| compound | method | remark | result |
|---|---|---|---|
| GeTe(100) [Fm$\bar{3}$m]/RbPrSe$_2$(0001) [R$\bar{3}$m] junction | ML-r2SCAN+rVV10 with HSE06 band edges | 4f levels left out | valence offset (film less substrate) -0.19 eV |
| amorphous SiO$_2$–HfO$_2$ dielectric stack whose Sn–Zr–O interlayer contains 3.6×10¹⁴ cations per square centimetre (50% Sn and 50% Zr) | ML-r2SCAN meta-GGA | a learned potential made the glass; this method failed a lab check; the HfO2 is largely crystalline | threshold shift -0.101 V |